Machine-learning estimates, not calculations

Task: estimate the estimated r2SCAN+rVV10 result for the Ca2V2O7 (101)/MgSiN2 (010) interface.
Answer: work of separation 1.5 J/m²

Task: estimate the estimated r2SCAN+rVV10 result for Li(110) on VSi2(11−21) (C40 structure) (remark: this method has passed no lab check, and failed one on pairs that react).
Answer: work of separation 1.7 J/m²

Task: estimate the estimated r2SCAN+rVV10 result for the PtGe (011)/MnAl (001) interface.
Answer: work of separation 2.8 J/m²

Task: estimate the estimated r2SCAN+rVV10 result for P-3m1 MgI2(0001) on F-43m BeTe(111)B.
Answer: work of separation 0.2 J/m²

Task: estimate the estimated r2SCAN+rVV10 result for the ScNi2 (111)/MgI2 (0001) interface (remark: this method failed a lab check: work of separation).
Answer: work of separation 0.5 J/m²

Task: estimate the estimated r2SCAN+rVV10 result for Na(110) on ZrO2(100) (polar orthorhombic hafnia structure) (remark: this method failed a lab check: a work of adhesion's change between two substrates).
Answer: work of separation 0.9 J/m²

Q: What does estimated r2SCAN+rVV10 give for the hexagonal CdS (11-20)/Xe (100) interface?
A: The work of separation is 0.2 J/m².

Q: What does estimated r2SCAN+rVV10 give for the BeS (110)/BaSe (100) interface?
A: The work of separation is 0.4 J/m².